Predictions of a model fitted to DFT for known or invented materials.

We ran ML-DFT (r2SCAN) on tetragonal Ni4Ti13Sn3 intermetallic (space group P4mm) and found that its predicted energy gap is 0.00 eV. When monoclinic LiBiO2 (lithium bismuth oxide) (space group P21/m) is calculated with ML-DFT (r2SCAN), the predicted energy gap is 2.23 eV. When orthorhombic Lu3Tl3Ga14O30 (lutetium thallium gallium oxide) (space group Pca21) is calculated with ML-DFT (r2SCAN), the predicted energy gap is 1.66 eV. We ran ML-DFT (r2SCAN) on orthorhombic Ti3IrO (titanium iridium oxide) (space group Cmcm) and found that its predicted energy gap is 0.00 eV. When monoclinic Tl2Np2PuS6 (thallium neptunium plutonium sulfide) (space group C2/m) is calculated with ML-r²SCAN+rVV10, the predicted energy gap is 0.04 eV. We ran ML-DFT (r2SCAN) on orthorhombic CsCo6Ni6C11 (cesium cobalt nickel carbide) (space group Imma) and found that its predicted energy gap is 0.00 eV. We ran ML-DFT (r2SCAN) on Nb6Fe2Co15 (space group I4/mmm) and found that its predicted energy gap is 0.00 eV. We ran ML-r²SCAN+rVV10 on CeSmMg2Co4Ni4 (space group R3m) (remark: 4f levels left out) and found that its predicted energy gap is 0.00 eV. When Fr2KPuBr6 (space group Fm-3m) is calculated with ML-r²SCAN+U+rVV10, the predicted energy gap is 2.01 eV. When trigonal KNaIrCl6 (potassium sodium iridium chloride) (space group P312) is calculated with ML-r²SCAN+rVV10, the predicted energy gap is 0.17 eV. We ran ML-rev-vdW-DF2 on B5TiO9F (space group C2/m) and found that its predicted energy gap is 2.69 eV. We ran ML-r²SCAN+rVV10 on orthorhombic BeMgAsN3 (space group Cmc21) and found that its predicted energy gap is 3.55 eV. We ran ML-DFT (r2SCAN) on SrAgF6 (space group P-1) and found that its predicted energy gap is 0.60 eV. We ran ML-DFT (r2SCAN) on rhombohedral Li3Ag2 intermetallic (space group R-3m) and found that its predicted energy gap is 0.00 eV. We ran ML-DFT (r2SCAN) on tetragonal ZrPd6Cu intermetallic (space group P4/mmm) and found that its predicted energy gap is 0.00 eV. We ran ML-DFT (r2SCAN) on monoclinic CoAgSi (cobalt silver silicide) (space group P21/m) and found that its predicted energy gap is 0.00 eV. We ran ML-DFT (r2SCAN) on monoclinic Tb2Li2B2TeO10 (space group P21/c) (remark: 4f levels left out) and found that its predicted energy gap is 4.12 eV. We ran ML-r²SCAN+U on hexagonal MgPdO2 (magnesium palladium oxide) (space group P63/mmc) and found that its predicted energy gap is 0.76 eV. We ran ML-DFT (r2SCAN) on orthorhombic Y3MgCu2 intermetallic (space group Pmc21) and found that its predicted energy gap is 0.00 eV. When triclinic AgCuZn2Cs2Se5 (space group P-1) is calculated with ML-DFT (r2SCAN), the predicted energy gap is 0.09 eV. When La3Ga2Ge4 (space group C2/m) is calculated with ML-DFT (r2SCAN), the predicted energy gap is 0.00 eV. When Zr2Mn4Te3O14 (space group Pnma) is calculated with ML-r²SCAN+U+rVV10, the predicted energy gap is 2.28 eV. When Ca2Pd (space group P-62m) is calculated with ML-DFT (r2SCAN), the predicted energy gap is 0.00 eV. We ran ML-r²SCAN+U on CoTeBO6 (space group C2) and found that its predicted energy gap is 1.20 eV. We ran ML-DFT (r2SCAN) on tetragonal Cu5Co2Al7Sc6Y2 (space group P4/mmm) and found that its predicted energy gap is 0.00 eV. We ran ML-r²SCAN+rVV10 on trigonal Ge2Mo3O8 (space group P3) and found that its predicted energy gap is 0.88 eV. We ran ML-DFT (PBEsol) on MnFe3C4 (space group Cmmm) and found that its predicted energy gap is 0.00 eV. When Si2IrO6 (space group Pnnm) is calculated with ML-r²SCAN+U, the predicted energy gap is 0.35 eV. When monoclinic Ca4SbPBr2 (space group Pc) is calculated with ML-r²SCAN+rVV10, the predicted energy gap is 1.66 eV. When tetragonal Ga4Al3MgHf2Ba3Ge2 (space group I-4m2) is calculated with ML-DFT (r2SCAN), the predicted energy gap is 0.00 eV. When monoclinic La4NSeO2 (space group P2/m) is calculated with ML-DFT (r2SCAN), the predicted energy gap is 0.00 eV. When tetragonal Os4InSn6 intermetallic (space group I-42m) is calculated with ML-DFT (r2SCAN), the predicted energy gap is 0.00 eV.